{"formula": "rhombohedral ZrCdSeO6", "sg": "R3, no. 146", "xc": "ML-DFT (r2SCAN)", "m_e*[001] [m_0]": 0.62}